{"compound": "PdAu₂Te₆", "space_group": "C2/m", "method": "ML-r²SCAN+rVV10", "absorption cross section per unit volume of a small sphere in water from 700 to 1350 nm [μm²/μm³]": 2.97}
{"compound": "Zr3BeTe5", "space_group": "P-6m2", "method": "ML-DFT (r2SCAN)", "absorption cross section per unit volume of a small sphere in water from 700 to 1350 nm [μm²/μm³]": 5.95}
{"compound": "OPtZn2", "space_group": "P21", "method": "ML-DFT (r2SCAN)", "absorption cross section per unit volume of a small sphere in water from 700 to 1350 nm [μm²/μm³]": 6.51}
{"compound": "O3Pd7In2", "space_group": "R-3m", "method": "ML-DFT (r2SCAN)", "absorption cross section per unit volume of a small sphere in water from 700 to 1350 nm [μm²/μm³]": 6.24}
{"compound": "Zr6GaRh5Au", "space_group": "Pbam", "method": "ML-DFT (r2SCAN)", "absorption cross section per unit volume of a small sphere in water from 700 to 1350 nm [μm²/μm³]": 5.48}
{"compound": "TaRuP", "space_group": "Pnma", "method": "ML-DFT (r2SCAN)", "absorption cross section per unit volume of a small sphere in water from 700 to 1350 nm [μm²/μm³]": 2.76}
{"compound": "Y2PdSe", "space_group": "Cmcm", "method": "ML-r²SCAN+rVV10", "absorption cross section per unit volume of a small sphere in water from 700 to 1350 nm [μm²/μm³]": 9.8}
{"compound": "Sr2Sc4GaNi3", "space_group": "P-4m2", "method": "ML-DFT (r2SCAN)", "absorption cross section per unit volume of a small sphere in water from 700 to 1350 nm [μm²/μm³]": 6.85}
{"compound": "Sc₄RuAuC₂", "space_group": "P6̄m2", "method": "ML-DFT (r2SCAN)", "absorption cross section per unit volume of a small sphere in water from 700 to 1350 nm [μm²/μm³]": 5.16}
{"compound": "TiZnNiPd₈", "space_group": "P4₂/mmc", "method": "ML-DFT (r2SCAN)", "absorption cross section per unit volume of a small sphere in water from 700 to 1350 nm [μm²/μm³]": 3.29}
{"compound": "Zr₂Si₉Ni₉W₆Au", "space_group": "P4/mmm", "method": "ML-DFT (r2SCAN)", "absorption cross section per unit volume of a small sphere in water from 700 to 1350 nm [μm²/μm³]": 4.41}
{"compound": "La₂Pd₃Zn", "space_group": "Fmmm", "method": "ML-DFT (r2SCAN)", "absorption cross section per unit volume of a small sphere in water from 700 to 1350 nm [μm²/μm³]": 7.43}
{"compound": "Y₄Ga₉Cu₇Ru₃Pt₂₁", "space_group": "R3̄m", "method": "ML-DFT (r2SCAN)", "absorption cross section per unit volume of a small sphere in water from 700 to 1350 nm [μm²/μm³]": 4.07}
{"compound": "Ti₄RhNi₃", "space_group": "Pm3̄m", "method": "ML-DFT (r2SCAN)", "absorption cross section per unit volume of a small sphere in water from 700 to 1350 nm [μm²/μm³]": 7.84}
{"compound": "Na₆CN₅", "space_group": "C2/m", "method": "ML-DFT (r2SCAN)", "absorption cross section per unit volume of a small sphere in water from 700 to 1350 nm [μm²/μm³]": 10.3}
{"compound": "HfTiNi₄In₂", "space_group": "P6̄m2", "method": "ML-DFT (r2SCAN)", "absorption cross section per unit volume of a small sphere in water from 700 to 1350 nm [μm²/μm³]": 6.50}